Estimated by a model fitted to DFT

Compound; Space group; System; Functional; Remark; Result
zinc-blende GaP; -; calcium hopping between interstitial positions, +2 charge state; ML-predicted HSE06; -; migration barrier 1.47 eV
diamond-cubic Ge; -; substitutional tellurium complexed with substitutional ruthenium; surrogate HSE06; shallow levels aren't counted; charge-state transition level (+1/0) referenced to the VBM 0.67 eV
cubic Y2O3; Ia-3; lithium at an interstitial site complexed with yttrium-site silicon; surrogate HSE06; shallow levels aren't counted; charge-state transition level (−1/−2) referenced to the VBM 5.2 eV
4H-SiC; -; silicon-site titanium complexed with silicon-site nitrogen; ML-estimated HSE06; -; pair binding energy for neutral defects (isolated defects minus complex) 0.45 eV
zinc-blende Si0.5Ge0.5; -; carbon at an interstitial site complexed with germanium-site palladium, chemically ordered alloy; surrogate HSE06; -; pair binding energy for (Pd_Ge-C_i)^{0} formed from Pd_Ge^{0} + C_i^{0} (isolated defects minus complex) 1.28 eV
Si2N2O; Cmc21; C migration by the interstitial mechanism, orthorhombic, charge -2; ML-estimated HSE06; -; migration barrier 2.14 eV
α-Al2O3; R-3c; aluminum-site zirconium complexed with aluminum-site boron; ML-predicted HSE06; -; pair binding energy for Fermi level at the conduction band minimum (isolated defects minus complex) 1.67 eV
monoclinic ordered Hf0.5Zr0.5O2; Pc; missing hafnium atom complexed with hafnium-site manganese, chemically ordered alloy; ML-predicted HSE06; shallow levels aren't counted; charge-state transition level (+1/0) referenced to the VBM 1.03 eV
wurtzite ZnO; -; chlorine at an interstitial site complexed with oxygen-site selenium; estimated HSE06; -; pair binding energy for (Se_O-Cl_i)^{+1} formed from Se_O^{0} + Cl_i^{+1} (isolated defects minus complex) 0.07 eV
zinc-blende GaAs; -; hydrogen at an interstitial site complexed with gallium-site sodium; ML-estimated HSE06; shallow levels aren't counted; charge-state transition level (0/−1) referenced to the VBM 0.07 eV
cubic BN; F-43m; nitrogen-site selenium complexed with boron-site carbon; surrogate HSE06; -; pair binding energy for Fermi level in the middle of the gap (isolated defects minus complex) -0.78 eV
wurtzite AlN; -; chromium hopping between interstitial positions, +2 charge state; ML-predicted r²SCAN; -; migration barrier 2.39 eV
cubic GaSb; -; copper at an interstitial site complexed with gallium-site calcium; ML-estimated HSE06; -; pair binding energy for Fermi level at the conduction band minimum (isolated defects minus complex) 0.38 eV
hexagonal La2O3; -; tellurium hopping between interstitial positions, -2 charge state; ML-predicted r²SCAN; -; migration barrier 0.95 eV
rutile SnO2; -; yttrium hopping between interstitial positions, +3 charge state; ML-estimated HSE06; -; migration barrier 1.13 eV
zinc-blende CdTe; F-43m; Mg on Cd's site next to P on Te's site; surrogate HSE06; shallow levels aren't counted; charge-state transition level (+1/−1) referenced to the VBM 0.18 eV